# A fitted model's guesses

Crystal, Space group, System, Method, Remark, Result
Sc2HfPd, P4/mmm, -, ML-r2SCAN meta-GGA, -, predicted energy gap 0.00 eV
TiMn₂Al₅(100) surface, P4/mmm, -, ML-r2SCAN meta-GGA, -, work function φ 4.32 eV
tetragonal LaOBr (001)/hexagonal C (0001), -, -, ML-r²SCAN+rVV10, this method failed a lab check, work of separation 0.27 J/m^2
Ni₃Fe₂Ge₃O₁₂, Ia3̄d, iron on the germanium site, ML-DD-RSH-CAM, further charges may be stable, acceptor ionization energy (-/0) 1.67 eV